rubidium cobalt trichloride (RbCoCl3) (Pnma), (100) slab / ML-DFT (r2SCAN) / surface formation energy 0.2 J/m²
InPdSn (P-62m) / ML-PBEsol with spin–orbit coupling / electron-phonon resistivity at 300 K 18 μΩ-cm